Estimated by a model fitted to DFT

With ML-estimated HSE06, we obtain for the (In_i + I_O) complex in c-In2O3 a binding energy Eb for neutral pair from neutral constituents (isolated defects minus complex) of -0.21 eV.
Calculations on Ca on Zr's site next to Ta on Zr's site in HfZrO4 [Pc] (an ordered alloy) with ML-estimated HSE06 yield a binding energy Eb for neutral pair from neutral constituents (isolated defects minus complex) of 3.62 eV.
Calculations on the (Co_i + B_In) complex in CuAu-type GaInAs2 (modeled as an ordered alloy) with ML-estimated HSE06 yield a binding energy Eb for neutral pair from neutral constituents (isolated defects minus complex) of 0.15 eV.
With surrogate HSE06, we obtain for the (Fe_i + Cu_i) complex in alpha-quartz SiO2 [P3_221] a binding energy Eb for (Cu_i–Fe_i)^{2+} from Cu_i^{+} + Fe_i^{+} (isolated defects minus complex) of -0.9 eV.
With surrogate HSE06, we obtain for B on Al's site next to Hf on Al's site in α-Al2O3 [R-3c] a binding energy Eb for neutral pair from neutral constituents (isolated defects minus complex) of 0.9 eV.
With ML-HSE06, we obtain for In on C's site next to Si on C's site in 4H-SiC [P63mc] a binding energy Eb for (In_C–Si_C)^{-} from In_C^{-} + Si_C^{0} (isolated defects minus complex) of -0.12 eV.
With ML-HSE06, we obtain for the (Ba_Ga + Al_Zn) complex in ZnGaInO4 [P2/m] (modeled as an ordered alloy) a binding energy Eb for EF at the CBM (isolated defects minus complex) of 0.48 eV.
Calculations on the (Cu_Hf + B_Hf) complex in monoclinic HfO2 with ML-predicted HSE06 yield a binding energy Eb for (B_Hf–Cu_Hf)^{-} from B_Hf^{0} + Cu_Hf^{-} (isolated defects minus complex) of 1.3 eV.
Calculations on the (N_i + Mg_Al) complex in wurtzite AlN [P6_3mc] with ML-predicted HSE06 yield a binding energy Eb for (Mg_Al–N_i)^{0} from Mg_Al^{-} + N_i^{+} (isolated defects minus complex) of 1.02 eV.
Calculations on the (Cu_i + Au_Si) complex in diamond cubic Si with ML-HSE06 yield a binding energy Eb for (Au_Si–Cu_i)^{-} from Au_Si^{-} + Cu_i^{0} (isolated defects minus complex) of 1.16 eV.
Calculations on the (Hf_Ga + B_Ga) complex in wurtzite GaN with ML-predicted HSE06 yield a binding energy Eb for (B_Ga–Hf_Ga)^{+} from B_Ga^{0} + Hf_Ga^{+} (isolated defects minus complex) of 0.16 eV.
With ML-predicted HSE06, we obtain for interstitial Cl next to interstitial Cl in zinc-blende GaAs [F-43m] a binding energy Eb for (Cl_i–Cl_i)^{0} from Cl_i^{-} + Cl_i^{+} (isolated defects minus complex) of 1.16 eV.
Calculations on the (K_i + Mg_C) complex in cubic diamond (C) with ML-estimated HSE06 yield a binding energy Eb for (Mg_C–K_i)^{-} from Mg_C^{2-} + K_i^{+} (isolated defects minus complex) of 3.24 eV.
Calculations on the (V_La + Sc_La) complex in hexagonal La2O3 [P-3m1] with surrogate HSE06 yield a binding energy Eb for EF at the CBM (isolated defects minus complex) of -0.09 eV.
Calculations on the (Fe_i + F_O) complex in rock-salt MgO with ML-estimated HSE06 yield a binding energy Eb for EF at the VBM (isolated defects minus complex) of -1.4 eV.
Calculations on the (S_O + As_Ge) complex in rutile GeO2 [P4_2/mnm] with ML-HSE06 yield a binding energy Eb for (As_Ge–S_O)^{+} from As_Ge^{+} + S_O^{0} (isolated defects minus complex) of 0.2 eV.
With ML-predicted HSE06, we obtain for the (O_i + P_Be) complex in wurtzite BeO [P6_3mc] a binding energy Eb for (P_Be–O_i)^{5-} from P_Be^{3-} + O_i^{2-} (isolated defects minus complex) of -0.4 eV.
Calculations on Mg on B's site next to Ti on B's site in h-BN [P63/mmc] with ML-HSE06 yield a binding energy Eb for (Mg_B–Ti_B)^{2-} from Mg_B^{-} + Ti_B^{-} (isolated defects minus complex) of -0.02 eV.
With estimated HSE06, we obtain for the (Ga_Zr + Ga_O) complex in monoclinic ZrO2 a binding energy Eb for (Ga_O–Ga_Zr)^{3-} from Ga_O^{2-} + Ga_Zr^{-} (isolated defects minus complex) of 0.67 eV.
Calculations on the (Ge_i + P_Ge) complex in diamond-cubic Ge with ML-HSE06 yield a binding energy Eb for neutral pair from neutral constituents (isolated defects minus complex) of 0.8 eV.
With ML-predicted HSE06, we obtain for In on B's site next to Zn on B's site in cubic BAs a binding energy Eb for (In_B–Zn_B)^{+} from In_B^{0} + Zn_B^{+} (isolated defects minus complex) of 0.08 eV.
With ML-estimated HSE06, we obtain for the (Zr_Mo + Zn_Mo) complex in 2H-MoS2 [P6_3/mmc] a binding energy Eb for (Zn_Mo–Zr_Mo)^{-} from Zn_Mo^{0} + Zr_Mo^{2-} + h⁺ (isolated defects minus complex) of 0.77 eV.
Calculations on the (Cu_i + N_O) complex in zircon-type HfSiO4 with estimated HSE06 yield a binding energy Eb for (N_O–Cu_i)^{0} from N_O^{-} + Cu_i^{+} (isolated defects minus complex) of 1.21 eV.
With ML-HSE06, we obtain for the (V_O + Ta_Ga) complex in monoclinic Ga2O3 a binding energy Eb for (Ta_Ga–V_O)^{+} from Ta_Ga^{+} + V_O^{0} (isolated defects minus complex) of -0.02 eV.